Neural-network predictions for materials that may not exist (not simulated directly):

Within ML-DFT (r2SCAN), an isolated Al impurity in bcc calcium is found to have a heat of solution from its element of 0.03 eV.
A dilute Mn solute in Nb [Im-3m] was studied in ML-DFT (r2SCAN), where its heat of solution from its element equals 0.19 eV.